{"formula": "Al0.77Hf0.23O1.077N0.359 glass", "xc": "ML-r²SCAN+rVV10", "remark": "a learned potential made the glass", "formation energy [eV/atom]": -2.8}
{"formula": "Zr3Cu2Ga3", "sg": "No. 193", "xc": "ML-r2SCAN", "predicted band gap [eV]": 0.0}
{"formula": "Pnma CaZrO3(001) with a Pnma LaRhO3(100) overlayer", "xc": "ML-r²SCAN+rVV10", "remark": "this method failed a lab check", "work of separation [J/m²]": 3.1}
{"formula": "Fe(H2PO2)3", "sg": "P-1", "case": "(221) surface, from the bulk band edges", "xc": "ML-r²SCAN+rVV10", "ionization potential [eV]": 7.0}